# Neural-network predictions for known or invented materials (not first-principles results)

[ML-r²SCAN] Hf₄C₃ in Cmmm, No. 65: S-wave velocity V_S = 3.34 km s⁻¹
[ML-r²SCAN] CrOs₃C in Pm3̄m, No. 221: S-wave velocity V_S = 3.59 km s⁻¹
[ML-r²SCAN] Ti₅Pd₄P₄ in I4/m, No. 87: S-wave velocity V_S = 3.29 km s⁻¹
[ML-r²SCAN] LaCa₉Sc₂ in P4/mmm, No. 123: S-wave velocity V_S = 2.39 km s⁻¹
[ML-r²SCAN] Rb₄Al₄As₄Se₉O₉ in P2₁, No. 4: S-wave velocity V_S = 1.65 km s⁻¹
[ML-r2SCAN+U] Ti₂V(AsO₄)₃ in R3̄c, No. 167: S-wave velocity V_S = 3.79 km s⁻¹
[ML-r²SCAN] Zr₂TiSnC₂ in Pmm2, No. 25: S-wave velocity V_S = 3.89 km s⁻¹
[ML-r²SCAN] Gd4PdCu2Nb in R-3m: S-wave velocity V_S = 1.81 km s⁻¹
[ML-r²SCAN] Ho2MnCo9N4 in P6/mmm: S-wave velocity V_S = 3.15 km s⁻¹
[ML-r2SCAN+rVV10] RbRhUSe₃ in Cmcm, No. 63: S-wave velocity V_S = 1.66 km s⁻¹
[ML-r²SCAN] Mg₂Cu₃Au in P4mm, No. 99: S-wave velocity V_S = 1.95 km s⁻¹
[ML-r²SCAN] Al₁₈Si₂Sn₃Te₃As₁₂ in P1̄, No. 2: S-wave velocity V_S = 3.00 km s⁻¹
[ML-r2SCAN+rVV10] Ti₂PO₂ in R3̄m, No. 166: S-wave velocity V_S = 3.61 km s⁻¹
[ML-r²SCAN] Ho₃Os₄Si₁₃ in Pm3̄n, No. 223: S-wave velocity V_S = 3.39 km s⁻¹
[ML-r²SCAN] BaCaZn₂ in Amm2, No. 38: S-wave velocity V_S = 1.49 km s⁻¹
[ML-r²SCAN] Nb₁₁Ru in Immm, No. 71: S-wave velocity V_S = 2.09 km s⁻¹
[ML-r²SCAN] YHfCoZn in P4mm: S-wave velocity V_S = 2.50 km s⁻¹
[ML-r²SCAN] Sr₄Si₂Sb in I4̄2d, No. 122: S-wave velocity V_S = 2.38 km s⁻¹
[ML-r²SCAN] Li₂HSeSO₅F₃ in P2₁/c, No. 14: S-wave velocity V_S = 2.09 km s⁻¹
[ML-r²SCAN] La(HCO₂)₃ in R3m, No. 160: S-wave velocity V_S = 2.90 km s⁻¹
[ML-r²SCAN] SmMgPO in R3̄m, No. 166: S-wave velocity V_S = 3.46 km s⁻¹
[ML-r²SCAN] ScIr₄B₄ in P4₂/nmc, No. 137: S-wave velocity V_S = 2.61 km s⁻¹
[ML-r²SCAN] TaMnRh₂ in P4/mmm, No. 123: S-wave velocity V_S = 2.65 km s⁻¹
[ML-r2SCAN+U] Pb₂Ni(PO₄)₂ in P2₁/c, No. 14: S-wave velocity V_S = 2.30 km s⁻¹